ML-HSE06 on a learned potential's paths gives Rb migration by the vacancy mechanism in Rb6Re3Ru2Au4O22 (P-1) (charge: 2, path: the easiest) a migration energy ΔEm of 0.80 eV.
ML-r²SCAN gives the (131) facet of monoclinic Cs6MgS12Sc4Ti (P2/m) an ionization energy of 4.13 eV.
ML-r2SCAN with HSE06 band edges predicts that a Zr dopant on a Sm site (Zr_Sm) in orthorhombic CuRbS4Sm2 (Cmcm) (remark: further charges may be stable; 4f levels left out) has a (+1/0) level relative to the valence band maximum of 1.65 eV.
ML-r²SCAN predicts that the (100) facet of orthorhombic Bi16Mg7O48Pt (Fmmm) has a γ_surf of 1.00 J m-2.
ML-r²SCAN predicts that trigonal Li2O7Pb2Si2 (P-3m1) has a hole effective mass mh* of 2.36 m_e.
ML-r²SCAN gives orthorhombic Ca3Mg4Pt4 (Immm) an estimated band-gap energy of 0.00 eV.
ML-r²SCAN gives monoclinic Ca3La2O14Sb3 (P2/m) a rigidity modulus of 73 GPa.
ML-r²SCAN predicts that Ho3AlC (Pm-3m) has a heat of formation of -0.55 eV per atom.